Machine-learning estimates, not calculations

crystal, case, functional, remark, result
α-quartz SiO2, complex of arsenic at an oxygen site and nitrogen at an oxygen site, ML-predicted HSE06, -, binding energy (positive if they attract) (Fermi level at the conduction band's bottom) -0.59 eV
zinc-blende ZnSe, Si_int carrying total charge +1, ML-predicted r2SCAN, -, migration barrier 0.67 eV
wurtzite AlN, interstitial O atom paired with a single Cd atom replacing Al at nearest-neighbour distance, surrogate HSE06, shallow levels aren't counted, +1/0 level relative to the VBM 0.44 eV
bixbyite In2O3, N_O substitution beside arsenic on the oxygen site, ML-HSE06, -, binding energy with the Fermi level at the host's own trapped hole's level -3.12 eV